Output of a DFT surrogate (not calculations)

Calculations on a-Ga2O3–Al2O3–GeO2 (77.4 mol% Ga2O3, 11.3 mol% Al2O3, 11.3 mol% GeO2) with ML-r²SCAN+rVV10 (remark: a learned potential made the glass) yield a density of 4.98 g cm⁻³.

With ML-r²SCAN+rVV10, we obtain for amorphous As46Ge19Se35 (remark: a learned potential made the glass) a density of 4.57 g cm⁻³.

With ML-r²SCAN+rVV10, we obtain for amorphous Ge32Sb24Te44 (remark: a learned potential made the glass) a density of 5.69 g cm⁻³.

With ML-r²SCAN+rVV10, we obtain for a-SiO2–Al2O3–ZnO (52.4 mol% SiO2, 19 mol% Al2O3, 28.6 mol% ZnO) (remark: a learned potential made the glass) a density of 3.09 g cm⁻³.

Calculations on a-Si0.72Y0.28O0.59N0.85 with ML-r²SCAN+rVV10 (remark: a learned potential made the glass) yield a density of 3.64 g cm⁻³.

Calculations on a-Ge17Sb27Se33S23 (at.%) with ML-r²SCAN+rVV10 (remark: a learned potential made the glass) yield a density of 4.51 g cm⁻³.

With ML-r²SCAN+rVV10, we obtain for amorphous Al69B18Hf13 oxide (remark: a learned potential made the glass) a density of 4.08 g cm⁻³.

Calculations on a-Hf0.79Si0.15Al0.06O0.83N0.76 with ML-r²SCAN+rVV10 (remark: a learned potential made the glass) yield a density of 8.81 g cm⁻³.